Surrogate-model predictions

crystal	method	remark	interfacial work of separation [J m-2]
HfTe3(001)/Mo2B(211) interface	estimated r²SCAN+rVV10	-	1.9
FeRh(110)/TiC(100) interface	estimated r²SCAN+rVV10	-	3.1
Sm2O2S(0001)/KZnF3(100) interface	estimated r²SCAN+rVV10	-	1.2
MoSi2(110)/Mo(110) interface	estimated r²SCAN+rVV10	-	4.9
Pm-3m TiRe(110) on I4/mcm SrS2(100)	estimated r²SCAN+rVV10	this method failed a lab check: work of separation	3
NdCd(100)/RbTbS2(10-14) interface	estimated r²SCAN+rVV10	this method failed a lab check: work of separation	1.4
TiAl(101)/Dy(10-10) interface	estimated r²SCAN+rVV10	-	2.5
CrB4(101)/BaCu2O2(001) interface	estimated r²SCAN+rVV10	this method failed a lab check: work of separation	1.4
VB(010)/K2UO4(001) interface	estimated r²SCAN+rVV10	this method failed a lab check: work of separation	1.3
Ni(110)/KO(110) interface	estimated r²SCAN+rVV10	this method failed a lab check: work of separation	1.2
TaB2(10-11)/TiTc(110) interface	estimated r²SCAN+rVV10	-	4.8
interface between AgMg(110) and fluorite-structured BaF2(110)	estimated r²SCAN+rVV10	this method failed a lab check: a work of adhesion's change between two substrates	0.7
ZnSiN2(100)/ScN(100) interface	estimated r²SCAN+rVV10	-	1.7
Ba2Nb5O9(001)/TiC(100) interface	estimated r²SCAN+rVV10	-	2.8
Fd-3m MgCu2(111) on P-3m1 Ta2C(0001)	estimated r²SCAN+rVV10	-	4.2
Sr2Nb2O7(010)/cubic SrZrO3(100) interface	estimated r²SCAN+rVV10	-	1.1